Neural-network predictions for real and hypothetical materials (not simulated directly):

crystal  space group  system  method  result
Ba5CdAs4P4  Pnma  at T = 300 K  ML-r2SCAN+rVV10  isotope-pure lattice thermal conductivity (LTC) 1.49 W/m·K
Au in the Cu matrix (T = 550 K)  -  -  ML-r2SCAN meta-GGA  free energy of solute segregation to grain boundaries -0.33 eV